# Estimates from a network trained on simulations for materials that may not exist (not first-principles results)

Formula	Symmetry	Theory	Shear modulus [GPa]
Ga2CuPtCa	P4/nmm, No. 129	ML-r2SCAN meta-GGA	24.5
SrCsSb	P4/nmm, No. 129	ML-r2SCAN meta-GGA	6.8
AlMn4Ti5	P4/m, No. 83	ML-r2SCAN meta-GGA	60
Ca2RhIrGa	Imm2	ML-r2SCAN meta-GGA	37.7